# Output of a DFT surrogate (not first-principles results)

[ML-r²SCAN] PaPt5B (P4/mmm, tetragonal), (101) surface plane: work function = 4.59 eV
[ML-r2SCAN with HSE06 band edges] film of Hf2Au on O-terminated diamond(110) (remark: this method failed a lab check): electron barrier = 3.08 eV
[an ML model of a dielectric-dependent hybrid + SOC] interface of β-Ga0.75Al1.25O3 with β-Al0.5In0.25Ga1.25O3 on β-Ga2O3(−201) (remark: this method failed a lab check): hole barrier from the first layer into the second = -0.42 eV
[ML-r²SCAN] Hf (P63/mmc, hexagonal), dilute limit of Pd doping: heat of solution from its element = -0.31 eV
[ML-r²SCAN] CaSn7Sb16Rh26 (Pmmn): shear modulus = 59 GPa
[ML-r²SCAN] Ca (P63/mmc, hexagonal), dilute limit of Mg doping: heat of solution from its element = 0.13 eV
[ML-r2SCAN+rVV10] TaP(001) on top of La2Si2O7(011) (remark: this method failed a lab check): work of separation = 1.30 J/m²
[ML-r2SCAN+rVV10 with HSE06 band edges] ML phosphorene on an Al(110) electrode (remark: this method failed a lab check): electron barrier = 0.38 eV
[ML-r²SCAN] V6CrFe2 (P-3m1): plasma frequency = 3.87 eV
[ML-r2SCAN+rVV10] NiBBi (Pc, monoclinic): bulk modulus = 68 GPa
[ML-r²SCAN] Cs2RbLuP3H9 (C2/c, monoclinic): electronic permittivity by r2SCAN = 3.19
[ML-HSE] Pd5TeAs (P4/mmm): estimated band gap = 0.00 eV
[ML-r2SCAN+rVV10] K2Be6Zn3Cd2S12 (P21/c): shear modulus = 32.1 GPa
[ML-r²SCAN] Lu(OH)2Cl (Pnma, orthorhombic), (112) surface plane: surface energy = 0.57 J/m²
[ML-r2SCAN+rVV10] Sr2BSbC (P21/m, monoclinic): mean electron mass = 0.65 electron masses
[ML-r²SCAN] CdGa18P18S (R3, rhombohedral): static permittivity = 11.5
[ML-r2SCAN+rVV10] SnO(001) on top of TbNiSb(110) (remark: this method failed a lab check): work of separation = 0.94 J/m²
[ML-HSE] Si0.46Mg0.3Ti0.24O1.17N0.35 glass (remark: a learned potential made the glass): estimated gap with tail states = 3.38 eV
[ML-r²SCAN] RhPdPb (P-62m), (10-10) surface: work function = 4.34 eV
[ML-r²SCAN] MgPdPt2O6 (Cmmm): mean electron mass = 2.44 electron masses
[ML-r2SCAN+rVV10] amorphous Nb72Cr28 oxynitride with 83% N (remark: a learned potential made the glass): Young's modulus = 134 GPa
[ML-r2SCAN+rVV10] CeO2(110)–Sr(001) interface (remark: this method failed a lab check): work of separation = 2.03 J/m²
[ML-r²SCAN] Y0.77Al0.23O0.7N0.53 glass (remark: a learned potential made the glass): static dielectric constant = 19.0
[ML-r2SCAN+rVV10] Pa-3 RuTe2(100) on P6322 SrTa4O11(10-12) (remark: this method failed a lab check): work of separation = 0.75 J/m²